Surrogate-model predictions

Formula  Symmetry  Functional  Result
TaNbCo2B2  Amm2  ML-r2SCAN meta-GGA  figure of merit ρλ along the optimal transport axis 15.6 ×10⁻¹⁶ Ω m²
Be$_4$PTe$_2$I  P$\bar{1}$, No. 2  ML-r2SCAN+rVV10  vib. free energy (298 K) 19 meV/atom